Machine-learning estimates, not calculations

According to surrogate r²SCAN+rVV10, P-3m1 MgBr2(0001) on Pnma SrV2O6(001) has a work of separation per unit area of 0.2 J/m². At the surrogate r²SCAN+rVV10 level, a cubic Pt (111)/tetragonal CoPt (100) stack shows a work of separation per unit area of 4.2 J/m². According to surrogate r²SCAN+rVV10, Ir (111) on Hf-terminated orthorhombic perovskite-structured SrHfO3 (101) (remark: this method failed a lab check: a work of adhesion's change between two substrates) has an interface separation energy of 1.6 J/m². At the surrogate r²SCAN+rVV10 level, a cubic Co (111)/tetragonal Cs2HgO2 (001) stack (remark: this method failed a lab check: work of separation) shows a work of separation per unit area of 0.4 J/m². At the surrogate r²SCAN+rVV10 level, a tetragonal RuO2 (100)/orthorhombic Mo2C (101) stack shows a work of separation per unit area of 3.7 J/m². At the surrogate r²SCAN+rVV10 level, P41212 TeO2(110) on P-3m1 La2O3(0001) shows a work of separation per unit area of 0.9 J/m². At the surrogate r²SCAN+rVV10 level, P6/mmm ThNi2(0001) on Pa-3 MgTe2(100) (remark: this method failed a lab check: work of separation) shows a work of separation per unit area of 2.1 J/m². At the surrogate r²SCAN+rVV10 level, an orthorhombic CaAg (010)/tetragonal MoO2 (001) stack shows a work of separation per unit area of 2 J/m². At the surrogate r²SCAN+rVV10 level, an orthorhombic PdP2O6 (010)/cubic Ag3PO4 (100) stack shows a work of separation per unit area of 0.5 J/m². According to surrogate r²SCAN+rVV10, P6222 TaGe2(0001) on Aea2 Si2CN4(100) (remark: this method failed a lab check: work of separation) has a work of separation per unit area of 1.7 J/m². At the surrogate r²SCAN+rVV10 level, Cmcm YGe(111) on Pm-3m ZrRu(100) shows a work of separation per unit area of 3.5 J/m². At the surrogate r²SCAN+rVV10 level, a hexagonal Re (0001)/hexagonal NbGe2 (10-11) stack shows a work of separation per unit area of 3.8 J/m². At the surrogate r²SCAN+rVV10 level, a hexagonal Nb2AlC (0001)/orthorhombic ZrGe (001) stack shows a work of separation per unit area of 3.9 J/m². According to surrogate r²SCAN+rVV10, a cubic YPt2 (110)/tetragonal HgCdTe2 (100) [zincblende (110)] stack (remark: this method failed a lab check: work of separation) has a work of separation per unit area of 1.8 J/m². At the surrogate r²SCAN+rVV10 level, TiAl (101) on O-terminated delafossite-structured PtCoO2 (01−11) (remark: this method has passed no lab check, and failed one on pairs that react) shows an interface separation energy of 4.5 J/m². At the surrogate r²SCAN+rVV10 level, a cubic HfRu (111)/TaN (10-10) (P-62m) stack shows a work of separation per unit area of 4.3 J/m². According to surrogate r²SCAN+rVV10, Fd-3m Ge(100) on Immm LiC(101) has a work of separation per unit area of 0.5 J/m². At the surrogate r²SCAN+rVV10 level, a cubic Rh (111)/trigonal Co2AlSi2 (0001) stack shows a work of separation per unit area of 4.6 J/m². According to surrogate r²SCAN+rVV10, a hexagonal ThIr5 (10-10)/TaN (10-10) (P-62m) stack has a work of separation per unit area of 4.8 J/m². According to surrogate r²SCAN+rVV10, Ba(110) on Ga2O3(11−20) (corundum structure) (remark: this method failed a lab check: a work of adhesion's change between two substrates) has an interface separation energy of 2.1 J/m². According to surrogate r²SCAN+rVV10, an orthorhombic Sb2Se3 (101)/rhombohedral Cs2O (10-14) stack has a work of separation per unit area of 0.5 J/m². According to surrogate r²SCAN+rVV10, an orthorhombic Ni2Si (100)/hexagonal Ti3Al (10-10) stack has a work of separation per unit area of 4.5 J/m². According to surrogate r²SCAN+rVV10, In (101) on fluorite-structured CdF2 (111) (remark: this method failed a lab check: a work of adhesion's change between two substrates) has an interface separation energy of 0.6 J/m². At the surrogate r²SCAN+rVV10 level, a cubic LaSb (100)/tetragonal BaHfN2 (001) stack (remark: this method failed a lab check: work of separation) shows a work of separation per unit area of 0.6 J/m². According to surrogate r²SCAN+rVV10, an orthorhombic BaPd (010)/cubic CoSi2 (111) stack has a work of separation per unit area of 1.6 J/m². At the surrogate r²SCAN+rVV10 level, a cubic HfW2 (100)/hexagonal WB2 (0001) stack shows a work of separation per unit area of 5.5 J/m². At the surrogate r²SCAN+rVV10 level, a cubic Cu (111)/orthorhombic Ag2O3 (110) stack (remark: this method failed a lab check: work of separation) shows a work of separation per unit area of 3.5 J/m². At the surrogate r²SCAN+rVV10 level, Pd(001) on Ta2O5(110) (B-type pentoxide structure) (remark: this method failed a lab check: a work of adhesion's change between two substrates) shows an interface separation energy of 1.3 J/m². At the surrogate r²SCAN+rVV10 level, a tetragonal PrOCl (001)/hexagonal BN (0001) stack shows a work of separation per unit area of 0.2 J/m². At the surrogate r²SCAN+rVV10 level, a cubic Mo (110)/orthorhombic W2C (111) stack shows a work of separation per unit area of 5.1 J/m². At the surrogate r²SCAN+rVV10 level, a tetragonal Co2B (101)/TaN (10-11) (P-6m2) stack shows a work of separation per unit area of 4.5 J/m². According to surrogate r²SCAN+rVV10, P4/nmm InBi(001) on Pbcn W2C(111) has a work of separation per unit area of 2.3 J/m².